Machine-learning estimates, not calculations

Calculations on dititanium carbide (100)/Pd13Te3(100) with ML-r2SCAN+rVV10 yield a work of separation of 4.23 J/m².
With ML-r2SCAN+rVV10, we obtain for platinum silicide (101)/TaRu(101) a work of separation of 3.73 J/m².
With ML-r2SCAN+rVV10, we obtain for Pt3Si(110)/SiC2N4(100) (remark: this method failed a lab check: work of separation) a work of separation of 0.84 J/m².
With ML-r2SCAN+rVV10, we obtain for tantalum phosphide (001)/zirconium silicon sulfide (001) a work of separation of 2.58 J/m².
With ML-r2SCAN+rVV10, we obtain for LuIr2(100)/samarium oxysulfide (01-11) (remark: this method failed a lab check: work of separation) a work of separation of 1.55 J/m².
Calculations on Ti2AlC(0001)/cubic copper(I) iodide (111)A with ML-r2SCAN+rVV10 (remark: this method failed a lab check: work of separation) yield a work of separation of 1.43 J/m².
Calculations on the CuPd(110)/fluorite-type cobalt disilicide (111) interface with ML-r2SCAN+rVV10 (remark: this method has passed no lab check, and failed one on pairs that react) yield a work of separation of 3.69 J/m².
Calculations on Fd-3m YIr2(100) on Pm-3n Nb3Sn(111) with ML-r2SCAN+rVV10 yield a work of separation of 4.36 J/m².
With ML-r2SCAN+rVV10, we obtain for the titanium nitride (001)/B-type pentoxide-type niobium pentoxide (110) interface (remark: this method failed a lab check: a work of adhesion's change between two substrates) a work of separation of 1.36 J/m².
Calculations on tungsten mononitride (10-10)/orthorhombic strontium zirconate (001) with ML-r2SCAN+rVV10 (remark: this method failed a lab check: work of separation) yield a work of separation of 1.42 J/m².
Calculations on strontium titanate (100)/calcium zirconate (100) with ML-r2SCAN+rVV10 yield a work of separation of 1.53 J/m².
With ML-r2SCAN+rVV10, we obtain for sodium bromide (100)/aluminum phosphide (110) a work of separation of 0.27 J/m².
With ML-r2SCAN+rVV10, we obtain for Ir3Ge7(110)/palladium(100) a work of separation of 3.65 J/m².
Calculations on the calcium(001)/rock salt-type titanium nitride (001) interface with ML-r2SCAN+rVV10 (remark: this method has passed no lab check, and failed one on pairs that react) yield a work of separation of 1.06 J/m².
Calculations on Cu3Al(100)/niobium pentoxide (001) with ML-r2SCAN+rVV10 (remark: this method failed a lab check: work of separation) yield a work of separation of 1.09 J/m².
Calculations on ZrIr3(100)/LaRu2(111) with ML-r2SCAN+rVV10 yield a work of separation of 3.87 J/m².